Predictions of a model fitted to DFT (not simulated directly):

Crystal	Space group	Method	Cohesive energy [eV/atom]
ordered Hf0.5Zr0.5As	Cmcm	ML-DFT (r2SCAN)	5.65